Machine-learning estimates, not calculations

Formula & Space group & Case & Functional & Remark & Transition level ε(-1/-2) measured from the VBM [eV] \\
\hline
monoclinic hafnium(IV) oxide & P2₁/c & Cuᵢ–v(O) center & surrogate HSE06 hybrid DFT & shallow levels aren't counted & 5.39 \\